Machine-learning estimates for materials that may not exist (not first-principles results):

formula, space group, theory, phonon contribution to the Helmholtz free energy (T = 50 K) [meV atom⁻¹]
CrF4O3Sr2, No. 9, ML-DFT-r2SCAN, 57
Al2CaO6Si, No. 15, ML-DFT-r2SCAN, 89
GeNb2O2S11Tl4, No. 4, ML-r2SCAN+rVV10, 38
Al2C3Ge3Mo8, No. 63, ML-DFT-r2SCAN, 49
CrO6PtSn, No. 102, ML-DFT-r2SCAN, 75
AgBaGe2O13S2Sc, No. 12, ML-DFT-r2SCAN, 82
BaGe3O9Ti, No. 12, ML-DFT-r2SCAN, 73
P2SeSr4, No. 63, ML-DFT-r2SCAN, 24
La3Np2O10, R-3, ML-DFT-r2SCAN, 55
RhAs2, P21/c, ML-DFT-r2SCAN, 38
BaCa2Ni4Sr2, No. 53, ML-DFT-r2SCAN, 21
Li4CdZnSn2S8, P-42m, ML-DFT-r2SCAN, 43
Mn4Zn, Pm-3m, ML-DFT-r2SCAN, 31
NbCl5 (niobium pentachloride), No. 2, ML-r2SCAN+rVV10, 34
RuAs2 (ruthenium diarsenide), No. 14, ML-DFT-r2SCAN, 39
As3Ca2LaSr, No. 5, ML-DFT-r2SCAN, 25
LiN2PTiZn2, No. 216, ML-DFT-r2SCAN, 60
AsBi24Sb32Te7, No. 65, ML-r2SCAN+rVV10, 14
Li3(MoO3)(OH), P21/m, ML-r2SCAN+rVV10, 98
La3Mg4S4, No. 71, ML-DFT-r2SCAN, 34
BaOsB, P4/nmm, ML-DFT-r2SCAN, 45
FeW7, No. 229, ML-DFT-r2SCAN, 30
As2O8ScY, No. 119, ML-DFT-r2SCAN, 75
BK3N2, No. 14, ML-DFT-r2SCAN, 61
τ-B6Co20Ti3, -, ML-DFT-r2SCAN, 53
CaClCuNdO3, No. 15, ML-DFT-r2SCAN, 49
AuCsI4O12, No. 5, ML-DFT-r2SCAN, 61
Al2Cu18NbPd24V3, No. 9, ML-r2SCAN+rVV10, 29
B3N6NaSr4, No. 229, ML-DFT-r2SCAN, 78
Bi2ClDyO4, No. 123, ML-DFT-r2SCAN, 48
Ba2YFeO6, Fm-3m, ML-r2SCAN+U, 55
V3Sn, Pm-3n, ML-DFT-r2SCAN, 36